Estimated by a model fitted to DFT

4H-SiC, complex of titanium on the silicon site and vanadium on the silicon site | estimated DFT-HSE06 | binding energy (energy cost of separating the pair) for Fermi level at the conduction band minimum 0.06 eV
GaN, interstitial As atoms in charge state +1, wurtzite | ML-HSE06 | hopping barrier for long-range diffusion 0.98 eV
orthorhombic Si2N2O, F_int^+1 | ML-r2SCAN | migration barrier 1.28 eV
polar orthorhombic HfO2 (Pca21), complex of an O vacancy and an extra, interstitial Be atom | surrogate HSE06 | binding energy (positive if they attract) (v_O(-2) + Be_i(-2) → v_O–Be_i(-4)) 1.02 eV
wurtzite ZnO, nearest-neighbour pair of one Zn atom in an interstitial position and the V_O defect | ML-predicted HSE06 | binding energy (positive if they attract) (between neutral defects) 0.85 eV
Ge-I, substitutional Si on the Ge sublattice next to a Te_Ge substitution | surrogate HSE06 | neutral complex dissociation energy -0.08 eV
hexagonal La2O3, substitutional Se on the O site adjacent to interstitial C | surrogate HSE06 | binding energy when E_F lies at the conduction band's bottom 0.38 eV
β-Ga2O3, Al_Ga-La_Ga pair | estimated HSE06 | binding energy in the neutral charge state 0.06 eV
In0.5Ga0.5As, with In and Ga in alternate (001) planes (the real alloy is mostly random), interstitial Mn atoms carrying total charge +1 | surrogate HSE06 | migration barrier 0.46 eV
cubic diamond (C), As_C-F_i complex | surrogate HSE06 | binding energy (positive if they attract) (Fermi level at mid-gap) 0.89 eV
InGaZnO4 (P2/m), B on the Zn site next to the O vacancy, an ordered alloy | ML-predicted HSE06 | binding energy for B_Zn(+1) + v_O(+2) → B_Zn–v_O(+3) 0.16 eV
α-quartz SiO2, 1NN complex of one Sb atom in place of a host Si atom with Al substituting for Si | ML-estimated HSE06 | binding energy, neutral complex from neutral partners 4.63 eV